ML-r2SCAN gives the (0001) surface of trigonal CsPdCr2O8 (P-3) a valence band maximum below the vacuum level of 4.82 eV.
ML-r2SCAN predicts that the (100) surface of RbNaGdNbO5 (P4/nmm) has a valence band maximum below the vacuum level of 3.95 eV.
ML-r2SCAN predicts that the (001) surface of monoclinic Li2Se2O7 (C2) has a valence band maximum below the vacuum level of 8.31 eV.
ML-r2SCAN predicts that the (0001) surface of triclinic Rb3TaNb2(BO3)6 (P-1) has a valence band maximum below the vacuum level of 5.33 eV.
ML-r2SCAN predicts that the (131) surface of monoclinic K3Ca2SbO6 (C2/m) has a valence band maximum below the vacuum level of 3.88 eV.
ML-r²SCAN+rVV10 predicts that the (001) surface of monoclinic LuTaO4 (C2/c) has a valence band maximum below the vacuum level of 7.52 eV.
ML-r²SCAN+rVV10 predicts that the (0001) surface of rhombohedral Y2PbS4 (R-3m) has a valence band maximum below the vacuum level of 6.89 eV.
ML-r2SCAN gives the (110) surface of Ba2Pt3Se8 (Pbam) a valence band maximum below the vacuum level of 4.41 eV.